Surrogate-model predictions

| Compound | Case | Functional | Binding energy with the Fermi level at mid-gap [eV] |
|---|---|---|---|
| polar orthorhombic HfO2 | Br-on-O substitution with one H atom in an interstitial position as its nearest neighbour | ML-estimated HSE06 | -0.01 |